Estimated by a model fitted to DFT

formula	method	remark	interfacial work of separation [J m⁻²]
C2/m Ta2Te3(20-1) on Fm-3m Rb2PtCl6(100)	ML-estimated r²SCAN+rVV10	this method failed a lab check: work of separation	0.2